Recall that the ML-estimated electron work function of Ti₄.₅₅₄₉Ta₀.₅₀₆₁Ge₂.₃₅₆Al₀.₅₈₃ is 3.39 eV.
The ML-estimated work function shown by Cr₂Rh₉ is 5.12 eV.